Machine-learning estimates, not calculations

Pt(001) coating on ZrN(001) (rock salt type) | estimated r²SCAN+rVV10 (remark: this method has passed no lab check, and failed one on pairs that react) | ideal work of separation: 3.96 J m-2
TiB2(10-12)/ScPdSb(100) | estimated r²SCAN+rVV10 (remark: this method failed a lab check: work of separation) | ideal work of separation: 2.88 J m-2